Task: estimate the ML-DFT-r2SCAN result for a (011) slab of Li2ZnO2 [Immm, orthorhombic] (from the bulk band edges).
Answer: ionization energy 4.58 eV